orthorhombic GdFeTl (Pnma, #62) | ML-DFT (r2SCAN) | Drude plasma frequency: 2.3 eV
monoclinic Hf2PdTe4 (C2/m, #12) | ML-r2SCAN+rVV10 | Drude plasma frequency: 1.7 eV
Mn3Sc3Se8 (R-3m) | ML-DFT (r2SCAN) | Drude plasma frequency: 1.3 eV
Ba2PdSn (R3m) | ML-r2SCAN+rVV10 | Drude plasma frequency: 2.1 eV
rhombohedral MgAu4Zn2Al (R-3m, #166) | ML-DFT (r2SCAN) | Drude plasma frequency: 8.4 eV
hexagonal Er5GeIn3 (P6_3/mcm, #193) | ML-DFT (r2SCAN) | Drude plasma frequency: 2.2 eV
RhIrTe3 (R-3m) | ML-r2SCAN+rVV10 | Drude plasma frequency: 3.1 eV
Ca3Hf2Sn4 (C2/m) | ML-DFT (r2SCAN) | Drude plasma frequency: 1.8 eV
tetragonal HfPt2Ag (P4/mmm, #123) | ML-DFT (r2SCAN) | Drude plasma frequency: 5.0 eV
tetragonal Sr3La2YBi2O4 (P4/mmm, #123) | ML-DFT (r2SCAN) | Drude plasma frequency: 2.5 eV
CaAuGaAl2 (R3m) | ML-DFT (r2SCAN) | Drude plasma frequency: 5.6 eV
orthorhombic TiMnB (Cmcm, #63) | ML-DFT (r2SCAN) | Drude plasma frequency: 3.3 eV
orthorhombic Y4Mg9Tl5Pd3 (Amm2, #38) | ML-r2SCAN, from the Fermi surface | mean plasma energy ħω_p: 3.2 eV
Fe2Pd3Pt (Cmcm) | ML-DFT (r2SCAN) | Drude plasma frequency: 5.0 eV
monoclinic Ag3BiSe4 (C2/m, #12) | ML-PBEsol, from the Fermi surface | mean plasma energy ħω_p: 3.3 eV
hexagonal LiNi6Si4 (P-6m2, #187) | ML-DFT (r2SCAN) | Drude plasma frequency: 3.4 eV
monoclinic Sc9Co3Si2Ir3 (C2/m, #12) | ML-DFT (r2SCAN) | Drude plasma frequency: 1.9 eV
orthorhombic RuPdInRh (Pmmm, #47) | ML-DFT (r2SCAN) | Drude plasma frequency: 4.9 eV
trigonal AlIn2As3 (P-3m1, #164) | ML-DFT (r2SCAN) | Drude plasma frequency: 3.1 eV
monoclinic Y4CoIr (C2/c, #15) | ML-DFT (r2SCAN) | Drude plasma frequency: 1.9 eV
Y3Hf3TeC2 (R-3m) | ML-DFT (r2SCAN) | Drude plasma frequency: 2.5 eV
tetragonal Ti5NbTc4 (P4/mmm, #123) | ML-DFT (r2SCAN) | Drude plasma frequency: 5.9 eV
monoclinic Ca3Ni3Zn (P2/c, #13) | ML-DFT (r2SCAN) | Drude plasma frequency: 2.8 eV
tetragonal GaNi3Sb2Pt8 (P4/mmm, #123) | ML-DFT (r2SCAN) | Drude plasma frequency: 3.0 eV
tetragonal Ca4BP (P4/mmm, #123) | ML-DFT (r2SCAN) | Drude plasma frequency: 2.0 eV
rhombohedral Ta2Mo3 (R-3m, #166) | ML-DFT (r2SCAN) | Drude plasma frequency: 6.4 eV
orthorhombic Gd2Ir3Ge5 (Ibam, #72) | ML-DFT (r2SCAN) | Drude plasma frequency: 2.3 eV
orthorhombic Ce2Fe3Ge5 (Ibam, #72) | ML-DFT (r2SCAN) | Drude plasma frequency: 1.4 eV
SmY2As2 (P4/nmm) | ML-DFT (r2SCAN) | Drude plasma frequency: 2.8 eV
monoclinic ZnGa6Sn (Pc, #7) | ML-DFT (r2SCAN) | Drude plasma frequency: 7.7 eV
orthorhombic FeSn2Ge (Cmce, #64) | ML-DFT (r2SCAN) | Drude plasma frequency: 2.8 eV
tetragonal YPdGa3 (I4mm, #107) | ML-DFT (r2SCAN) | Drude plasma frequency: 5.5 eV